Neural-network predictions for materials that may not exist (not first-principles results):

When CaMgIn5 in P4/mmm is calculated with ML-DFT (r2SCAN), the stiffness coefficient c66 is 16 GPa.
We ran ML-optB86b-vdW on intermetallic LaRu in P63/mmc and found that its V/N is 25 Å³/atom.
When K2SrNpO6 in Fm-3m is calculated with ML-DFT (r2SCAN), the splitting between the lowest CB and the next like-spin CB is 0.6 eV.
When the titanium tantalum sulfide Ti2TaS2 in P63/mmc is calculated with ML-r²SCAN+rVV10, the energy width ΔE of the hyperbolic window is 0.00 eV.
We ran ML-r²SCAN with spin–orbit coupling on Be(SnH3)2Se2 in P21/c and found that its valence-band spin splitting is 0.0 meV.
We ran ML-DFT (r2SCAN) on SiNiSbIr2Pt in Pmm2 and found that its interband contribution to ε_2 at 0.5 eV is 43.
When intermetallic MgFe2Ir2 in P4/nmm is calculated with ML-DFT (r2SCAN), the solar absorptance at zero transmittance is 41 %.
We ran ML-DFT (r2SCAN) on the calcium iridium silicide Ca3Ir2Si3 in Cmcm and found that its abs. cross section per particle volume (small sphere in water, 400–700 nm) is 20 μm²/μm³.
We ran ML-r²SCAN with HSE06 band edges on Fe on Nb's site in Ba3ZnNb2O9 in P-3m1 (in the growth that favours it most) (remark: further charges may be stable) and found that its formation energy at the VBM for charge state +2 is -0.8 eV.
We ran ML-DFT (r2SCAN) on La2In5CuSiGe3 in Fmmm and found that its interband contribution to ε_2 at 1.5 eV is 37.
When intermetallic BaRh6Ti4 in P-6m2 is calculated with ML-DFT (r2SCAN), the product of electrical resistivity ρ and carrier mean free path λ is 22 ×10⁻¹⁶ Ω m².
We ran ML-r²SCAN with HSE06 band edges on a substitutional Li impurity at the Sr site in double perovskite Sr2MgMoO6 in I4/m (in the growth limit that most favours this defect) (remark: further charges may be stable) and found that its formation energy at the VBM for charge state -1 is 3.4 eV.
We ran ML-DFT (r2SCAN) on intermetallic Zr2InNi3Pd2 in Cm and found that its stiffness coefficient c13 is 124 GPa.
We ran ML-DFT (r2SCAN) on the ruthenium gold antimonide Ru6AuSb in P4/mmm and found that its stiffness coefficient c33 is 343 GPa.
We ran ML-DFT (r2SCAN) on Ca2Pt2Sn in Immm and found that its dip reflectance is 37 %.
When Ba3Ga2N4 in Pnna is calculated with ML-DFT (r2SCAN), the r²SCAN bandgap excluding SOC is 2.0 eV.